Estimated by a model fitted to DFT

Compound	Theory	Remark	W_sep [J/m²]
interface between Ni (111) and anti-CdI2-structured Ta₂C (011̄2)	estimated r²SCAN+rVV10	this method has passed no lab check, and failed one on pairs that react	4.18
cubic SrTiO₃ (100)/tetragonal LaCuOS (001) stack	estimated r²SCAN+rVV10	-	1.64
orthorhombic Ru₅Si₃ (010)/cubic SrMg (100) stack	estimated r²SCAN+rVV10	-	3.04
hcp Tl (101̄0)/CrB-type NiB (010) stack	estimated r²SCAN+rVV10	-	1.64
fcc Au (110)/trigonal Zr₅Te₆ (112̄0) stack	estimated r²SCAN+rVV10	-	1.97
B₂₇-TiB (210)/hexagonal GdInO₃ (101̄0) stack	estimated r²SCAN+rVV10	this method failed a lab check: work of separation	2.38
hexagonal Ru₂B₃ (101̄1)/orthorhombic Nb₂C (100) stack	estimated r²SCAN+rVV10	-	4.07
rhombohedral Ti₈C₅ (011̄2)/hexagonal WC (101̄0) stack	estimated r²SCAN+rVV10	-	4.22